Rough figures, taken from calculations and perturbed at random.

The approximate HSE06 hybrid DFT result for the metastable E_CBM - E(0/1+) of the C-vacancy pair (C_O–V_O) in monoclinic ordered Hf₀.₅Zr₀.₅O₂ (Pc, an ordered alloy) is about 3.2 eV.
Within approximate HSE06 hybrid DFT, the metastable E_CBM - E(2-/1-) for the Ge-vacancy pair (Ge_La–V_La) in A-type lanthanum oxide (remark: Ge_La–v_La can rearrange into a lower defect) comes to about 4.41 eV.
Entry for the N-Y pair (N_O–Y_Zr) in monoclinic zirconia (P2₁/c): approximate HSE06 hybrid DFT metastable E_CBM - E(1+/2+) = about 3.51 eV.
For the C-Mg pair (C_O–Mg_Zr) in monoclinic zirconia, the metastable E_CBM - E(0/1+) at the approximate HSE06 hybrid DFT level of theory is 1.54 eV.
Going by approximate HSE06 hybrid DFT, the metastable E_CBM - E(0/1+) for the C-La pair (C_O–La_Al) in alpha-alumina (R3̄c) should be 4.7 eV.
Within the approximate HSE06 hybrid DFT approximation, the metastable E_CBM - E(2-/1-) for the Zn-vacancy pair (Zn_Ga–V_In) in monoclinic IGZO (P2/m, an ordered alloy) (remark: the host may rearrange around Zn_Ga–v_In(-1); Zn_Ga–v_In can rearrange into a lower defect) takes the value 1.05 eV.
For the N-vacancy pair (N_O–V_Ga) in beta-gallium oxide (C2/m) (remark: N_O–v_Ga can rearrange into a lower defect), approximate HSE06 hybrid DFT gives the metastable E_CBM - E(2+/3+) as about 1.64 eV.
Q: What is the approximate HSE06 hybrid DFT metastable E_CBM - E(2-/1-) for the Ge-Hf pair (Ge_Si–Hf_Si) in β-silicon nitride? A: 1.6 eV.
[approximate HSE06 hybrid DFT] The metastable E_CBM - E(3+/4+) for the N-Sn pair (N_O–Sn_In) in monoclinic IGZO (P2/m, an ordered alloy) is 2.2 eV.
The metastable E_CBM - E(4-/3-) for the Ca-vacancy pair (Ca_La–V_Al) in rhombohedral lanthanum aluminate, according to approximate HSE06 hybrid DFT, is 4.4 eV.
The approximate HSE06 hybrid DFT metastable E_CBM - E(1+/2+) for the Si-O pair (Si_Hf–Oᵢ) in monoclinic ordered Hf₀.₅Zr₀.₅O₂ (Pc, an ordered alloy) is about 4.16 eV.
We report the approximate HSE06 hybrid DFT metastable E_CBM - E(1-/0) for W on Hf's site next to a vacancy of Zr in HfZrO4 (Pc, an ordered alloy) (remark: a level of W_Hf–v_Zr may be missing) as about 4.08 eV.
For the metastable E_CBM - E(3-/2-) for Si on Hf's site next to Si on Hf's site in monoclinic HfO2 (P21/c), the approximate HSE06 hybrid DFT value is 0.52 eV.
With the approximate HSE06 hybrid DFT functional, the metastable E_CBM - E(2-/1-) for the Ca-F pair (Ca_Hf–Fᵢ) in monoclinic hafnium oxide (P2₁/c) (remark: Ca_Hf–F_i(-1) can rearrange into a lower defect; the host may rearrange around Ca_Hf–F_i(-1); Ca_Hf–F_i can rearrange into a lower defect) works out to about 4.1 eV.
Approximate HSE06 hybrid DFT puts the metastable E_CBM - E(3-/2-) for the N-vacancy pair (N_O–V_Y) in cubic yttrium oxide at about 3.05 eV.
